# Values estimated by a neural network (not first-principles results)

Calculations on intermetallic Ca12Ga2Pd9Au (space group C2/m) with ML-r2SCAN meta-GGA yield a compression modulus of 50.4 GPa. With ML-r2SCAN meta-GGA, we obtain for the yttrium indium nitride YIn3N4 (space group P3m1) an enthalpy of formation of -0.52 eV atom⁻¹. Calculations on the potassium iron telluride K4FeTe3 (space group P-6m2) with ML-HSE06 hybrid DFT yield an estimated E_gap of 2.27 eV. With ML-r2SCAN+rVV10, we obtain for the silver yttrium sulfide AgYS2 (space group R-3m) a modulus of rigidity of 14.5 GPa. Calculations on intermetallic Ca8Mg2Zn6Sn3 (11-20) (space group R3m) with ML-r2SCAN meta-GGA yield a surface formation energy of 0.79 J m-2. With ML-r2SCAN+rVV10, we obtain for the vanadium cobalt nickel telluride VCoNi10Te24 (space group C2/m) an estimated E_gap of 0.00 eV. With ML-r2SCAN+rVV10 with HSE06 band edges, we obtain for CdP2(010) [Pna2_1] contacted by HoTe(100) [Fm-3m] (remark: this method failed a lab check; 4f levels left out) an n-type barrier height of 0.95 eV. Calculations on amorphous Fe20Sb20Se60 with ML-r2SCAN with HSE06's shift (remark: a learned potential made the glass; this method failed a lab check) yield an estimated Tauc optical gap of 1.55 eV. With ML-r2SCAN, quasi-harmonic to first order, we obtain for the barium rhenium nitride Ba3ReN4 (space group Pmn2_1) a direction-averaged linear expansion coefficient α_L(300 K) computed with the r2SCAN functional of 11.4 ppm/K. Calculations on Mn2Cr4Al2C (space group P4/mmm) with ML-r2SCAN meta-GGA yield a plasma frequency of 2.56 eV. With ML-HSE06 hybrid DFT, we obtain for the platinum zinc arsenide Pt8Zn2As (space group R-3m) an estimated E_gap of 0.00 eV. With ML-r2SCAN and r2SCAN+rVV10, we obtain for Mo2WSe4S2 (space group Ibam) a high-frequency dielectric constant of 11.5. Calculations on the zinc scandium vanadium oxide ZnSc2VO6 (space group P2_1/c) with ML-HSE06 hybrid DFT yield an estimated E_gap of 2.85 eV. Calculations on In0.9375Ga0.0625As0.875P0.125/In0.9375Al0.0625As0.4375P0.5625 on InP(110) with ML-HSE06 + spin-orbit coupling (remark: this method failed a lab check) yield a barrier height for electrons going from the first layer to the second layer of 0.25 eV. Calculations on the gadolinium chromium nitride GdCrN3 (space group Pna2_1) with ML-r2SCAN, with HSE06's ε∞ yield a total (electronic + ionic) dielectric constant of 31.3. Calculations on intermetallic Rh4MoCo (100) (space group Pm) with ML-r2SCAN meta-GGA yield a workfunction of 4.67 eV. Calculations on the Ta3Sb–Cd2SeTe(110) interface with ML-r2SCAN with HSE06 band edges (remark: this method failed a lab check) yield an n-type barrier height of -0.06 eV. Calculations on the AlGaAs (Al fraction 0.4375)/In0.5Al0.1875Ga0.3125P interface, (001) orientation, at the in-plane lattice constant of GaAs with ML-HSE06 + spin-orbit coupling (remark: this method failed a lab check) yield a barrier height for electrons going from the first layer to the second layer of -0.10 eV. With ML-r2SCAN meta-GGA, we obtain for Hf and Sc on each other's sites in Sc5Hf (space group Amm2) (charge: 0) an E_f (close antisite pair) of 0.11 eV. With ML-r2SCAN meta-GGA, we obtain for amorphous Si-Al-Sr-O (cation ratio Si:Al:Sr = 65:29:6) (remark: a learned potential made the glass) a ΔE_form of -3.00 eV atom⁻¹. Calculations on R-3m PtCoO2(0001) on P-6m2 AlS(0001) with ML-r2SCAN+rVV10 (remark: this method failed a lab check) yield an interface separation energy of 2.22 J m-2. Calculations on P-3m1 La2O2S(0001) on Cmce FeSi2(010) with ML-r2SCAN+rVV10 (remark: this method failed a lab check) yield an interface separation energy of 1.49 J m-2. Calculations on monolayer WSSe (S side down) on Sb(01-12) with ML-r2SCAN+rVV10 with HSE06 band edges (remark: this method failed a lab check) yield an n-type barrier height of 0.38 eV. With ML-r2SCAN+rVV10 with HSE06 band edges, we obtain for the BaO2(001) [I4/mmm]/K2PdCl4(201) [P4/mmm] interface a barrier height for holes going from the film to the substrate of 1.23 eV. With ML-r2SCAN meta-GGA, we obtain for the manganese aluminum germanide Mn2AlGe (space group I4mm) (remark: without LO-TO splitting) a highest phonon wavenumber at q = 0 (without LO–TO splitting) of 318 1/cm. Calculations on the cadmium vanadium sulfide CdV2S4 (space group C2/m) with ML-HSE06 hybrid DFT yield an estimated E_gap of 1.12 eV. Calculations on the Co_P + P_Co antisite pair in scandium cobalt phosphide ScCo5P2 (space group Immm) (charge: 0) with ML-r2SCAN meta-GGA yield an E_f (close antisite pair) of 2.30 eV. With ML-r2SCAN meta-GGA, we obtain for a (010) slab of vanadium nitride V3N2 (space group Immm) a workfunction of 3.45 eV. Calculations on the (11-20) surface of MgZnTeS (space group R3m) (from the bulk band edges) with ML-HSE06 hybrid DFT yield an E_vac − E_VBM of 5.60 eV. With ML-r2SCAN+rVV10 with HSE06 band edges, we obtain for the KDyS2(10-14) [R-3m]/Ga2AsP(100) [P-4m2] [zincblende (110)] interface (remark: 4f levels left out) a barrier height for holes going from the film to the substrate of -1.41 eV. With ML-r2SCAN+U, we obtain for ZnCo(VO4)2 (space group P21/m) a compression modulus of 83 GPa. With ML-r2SCAN meta-GGA, we obtain for intermetallic Na5Ba6Mg7 (space group P-3m1) an enthalpy of formation of -0.01 eV atom⁻¹.